# Output of a DFT surrogate for real and hypothetical materials (not first-principles results)

Q: What does ML-DFT-r2SCAN give for HfSi on an AlP (110) substrate?
A: The interface energy is 1.03 J m⁻².

Task: estimate the ML-DFT-r2SCAN result for the Ta₂Mo₃Ga(10-11) surface (P6₃/mmc).
Answer: surface energy γ 2.89 J m⁻²

Task: estimate the ML-HSE06 + spin-orbit coupling result for Si₀.₂₅Ge₀.₇₅/Si₀.₉₃₇₅Sn₀.₀₆₂₅, pseudomorphic on AlAs₀.₁₈₇₅P₀.₈₁₂₅(001) (remark: this method failed a lab check).
Answer: conduction band offset (Si₀.₉₃₇₅Sn₀.₀₆₂₅ relative to Si₀.₂₅Ge₀.₇₅) -0.40 eV

Task: estimate the ML-DFT-r2SCAN result for a-Al₂O₃ with a largely disordered LuPt overlayer (remark: a learned potential made the glass; this method failed a lab check).
Answer: effective workfunction Φ_eff 3.57 eV

Q: What does ML-HSE06 + spin-orbit coupling give for AlP/In₀.₆₂₅Ga₀.₃₇₅P, pseudomorphic on GaP(001) (remark: this method failed a lab check)?
A: The valence band offset (AlP relative to In₀.₆₂₅Ga₀.₃₇₅P) is -0.83 eV.

Task: estimate the ML-DFT-r2SCAN result for YNb₄Ni₃Se₁₂ (Cmcm).
Answer: Drude plasma frequency 1.26 eV

Task: estimate the ML-DFT-HSE06 result for Sc₁₂Fe₂H₃N₁₃ (C2).
Answer: estimated electronic band gap 1.21 eV

Q: What does ML-DFT-r2SCAN give for ScHfPd₃ (C2/m)?
A: The room-temperature resistivity is 29.0 μΩ cm.

Q: What does ML-DFT-r2SCAN give for La₂Zr₄ZnIn₃ (Pbam)?
A: The room-temperature resistivity is 142 μΩ cm.

Task: estimate the ML-r²SCAN+rVV10 with HSE06 band edges result for Mo(110) on KTaO3(110) (cubic perovskite structure).
Answer: Schottky barrier Φn -0.31 eV

Task: estimate the ML-r²SCAN+rVV10 result for TaHTeSe (R3m) (remark: without LO-TO splitting).
Answer: highest Γ-point phonon frequency 1213 cm^-1

Q: What does ML-r²SCAN+rVV10 give for the Ti₂O₃ (0001)/WSi₂ (110) interface (remark: this method failed a lab check)?
A: The work of separation per unit area is 2.41 J m⁻².

Q: What does ML-r²SCAN+rVV10 give for amorphous Ge21In6S73 (remark: a learned potential made the glass)?
A: The Young's modulus is 15.0 GPa.

Q: What does ML-r²SCAN+rVV10 give for an Ir (110) contact to 1L-MoSe₂?
A: The unrelaxed W_sep is 1.62 J m⁻².

Q: What does ML-DFT-r2SCAN give for the Fe₂TaAl(111) surface (Fm-3m)?
A: The surface energy γ is 3.68 J m⁻².

Task: estimate the ML-DFT-r2SCAN result for a-HfSiO₄ with a W₃V overlayer (remark: a learned potential made the glass).
Answer: rigid work of separation 1.94 J m⁻²

Q: What does ML-DFT-HSE06 give for K2CaHgAs2 (P-4m2)?
A: The estimated electronic band gap is 0.85 eV.

Q: What does ML-HSE06 + spin-orbit coupling give for Si₀.₉₃₇₅Sn₀.₀₆₂₅/Si₀.₁₈₇₅Ge₀.₈₁₂₅, pseudomorphic on GaAs(001) (remark: this method failed a lab check)?
A: The conduction band offset (Si₀.₁₈₇₅Ge₀.₈₁₂₅ relative to Si₀.₉₃₇₅Sn₀.₀₆₂₅) is 0.59 eV.

Q: What does ML-r²SCAN+rVV10 give for LiZn₂BiTe (I2₁2₁2₁)?
A: The bulk modulus B is 42.1 GPa.

Q: What does ML-r²SCAN+rVV10 give for the tetragonal GeO₂ (110)/Pt₃Te₄ (0001) interface (remark: this method failed a lab check)?
A: The work of separation per unit area is 0.45 J m⁻².

Q: What does ML-r²SCAN+rVV10 give for LiVSnTe₂S (P-1)?
A: The estimated electronic band gap is 0.00 eV.

Q: What does ML-DFT-HSE06 give for Sr6NSe5 (C2/m)?
A: The estimated electronic band gap is 1.33 eV.

Q: What does ML-DFT-r2SCAN give for Sr₂Cu(BO₃)₂ (C2/m)?
A: The me* is 7.8 m₀.

Task: estimate the ML-DFT-r2SCAN result for a-HfO₂ with a crystalline Hf₃WC₄ overlayer (remark: a learned potential made the glass; this method failed a lab check).
Answer: effective workfunction Φ_eff 3.96 eV

Task: estimate the ML-r²SCAN+D4 result for ordered Cd₀.₈Zn₀.₂Te (R3m).
Answer: shear modulus 14.9 GPa

Q: What does ML-r²SCAN+rVV10 give for a Ti (11-20) contact to 1L-GaTe?
A: The unrelaxed W_sep is 4.62 J m⁻².

Task: estimate the ML-DFT-r2SCAN result for Ra₂HBr₂F (F-43m).
Answer: effective mass of a hole (m*h) 5.9 m₀

Task: estimate the ML-r²SCAN+rVV10 result for Ba2PtBiN (P4/mmm).
Answer: Drude plasma frequency 4.39 eV

Task: estimate the ML-r²SCAN+rVV10 result for NiAl (110)/corundum-type Al₂O₃ (11−20) (remark: this method failed a lab check).
Answer: interface separation energy 1.27 J m⁻²

Q: What does ML-r²SCAN+rVV10 give for P21/c ZrO2(110) on I-42d AgAlTe2(101) (remark: this method failed a lab check)?
A: The work of separation per unit area is 0.91 J m⁻².

Q: What does ML-DFT-r2SCAN give for CrZn4N3 (P-3m1)?
A: The estimated electronic band gap is 0.00 eV.

Task: estimate the ML-DFT-r2SCAN result for BiRh2Te3 (Pm).
Answer: shear modulus 45.2 GPa